# Surrogate-model predictions for possibly hypothetical materials

When Ta3P2 (Fm-3m) is calculated with ML-r2SCAN meta-GGA, the plasmonic figure of merit −ε′/ε″ at 633 nm is 0.07.

When SmHo3TlZnPt24 (P63/mmc) is calculated with ML-r2SCAN meta-GGA, the plasmonic figure of merit −ε′/ε″ at 633 nm is 0.13.

When Y₂In₄Cu₄Pd₃Au₁₅ (Pmmm) is calculated with ML-r2SCAN meta-GGA, the plasmonic figure of merit −ε′/ε″ at 633 nm is 0.76.

We ran ML-r2SCAN meta-GGA on Sr₁₆Mg₁₂In₃Ag (Pmm2) and found that its plasmonic figure of merit −ε′/ε″ at 633 nm is 0.87.

When Sr₈Cu₃In₄N₅ (Immm) is calculated with ML-r2SCAN meta-GGA, the plasmonic figure of merit −ε′/ε″ at 633 nm is 0.00.

We ran ML-r2SCAN meta-GGA on Ni₄P (I4/m) and found that its plasmonic figure of merit −ε′/ε″ at 633 nm is 0.36.

When ZnV₄ (I4/mmm) is calculated with ML-r2SCAN meta-GGA, the plasmonic figure of merit −ε′/ε″ at 633 nm is 0.03.

When Li4RhN2 (P63/mmc) is calculated with ML-r2SCAN meta-GGA, the plasmonic figure of merit −ε′/ε″ at 633 nm is 0.17.